Crystal, Symmetry, Functional, Remark, Result
YV6S8, R-3, ML-DFT (r2SCAN), -, N(EF) 0.310 per eV per atom
a-Si₀.₉₁B₀.₀₉O₁.₃N₀.₄₃, -, ML-r2SCAN+rVV10, a learned potential made the glass, average cation coordination 3.87
Li2Nb2SnTi, P4mm, ML-DFT (PBEsol), -, total DOS at the Fermi energy 0.63 per eV per atom
tetragonal Cd1 Co2 Pd1 S4, "P4₂/mmc, tetragonal", ML-DFT (r2SCAN), -, net magnetization 0.000 μ_B/atom
rhombohedral Co3 Ga2 V2, "R-3m, rhombohedral", ML-DFT (r2SCAN), -, C_abs/V of a small sphere in water (700–1350 nm) 3.29 μm²/μm³
tetragonal Ge1 Mn1 Rh5, "P4/mmm, tetragonal", ML-DFT (r2SCAN), -, ρ 10.6 g cm⁻³
monoclinic Hf1 Mg1 Nb1 Y14, "Cm, monoclinic", ML-DFT (r2SCAN), -, predicted band gap in the presence of spin-orbit coupling 0.00 eV
orthorhombic Fe4 In1 Ir1, "Pmmm, orthorhombic", ML-DFT (r2SCAN), -, V/N 14.0 Å³ per atom